A fitted model's guesses for known or invented materials (not calculations).

With ML-r2SCAN+rVV10, we obtain for BiCd₂Na₆Br₂Cl₁₁ (space group P2₁, monoclinic) (for T = 300 K) an isotopically pure lattice thermal conductivity of 0.62 W/(m K).
With ML-r2SCAN, quasi-harmonic to first order, we obtain for Pt₄IrMg₅ (space group P1, triclinic) a mean linear thermal expansion at 300 K by r2SCAN of 11.6 10⁻⁶/K.
Calculations on a film of Rh(001) on SnO₂(101) with ML-r2SCAN+rVV10 (remark: this method failed a lab check) yield a work of separation of 2.41 J/m².
With ML-r2SCAN, we obtain for W₃O₇F₂ (space group Ama2, orthorhombic) a shear modulus of 97 GPa.
With ML-HSE06, we obtain for AuPaYLaSe₂Br₂ (space group R3m, rhombohedral) a predicted band gap of 0.04 eV.
With ML-r2SCAN+rVV10, we obtain for C16H13IN2O4S (space group P-1) a predicted band gap of 2.50 eV.
With ML-r2SCAN+rVV10, we obtain for Mg₃AsN (space group Pm3̄m, cubic) a mean electron mass of 0.32 m_e.
With ML-r2SCAN+rVV10, we obtain for amorphous Sc50Ti29Cr21 oxide (remark: a learned potential made the glass) a formation energy of -3.29 eV/atom.